Within ML-r²SCAN, a VPd₂ contact to AlP(001) is found to have an interface energy of 0.36 J/m². CuSe2 on BAs(001) was studied in ML-r²SCAN, where its interface energy equals 0.21 J/m².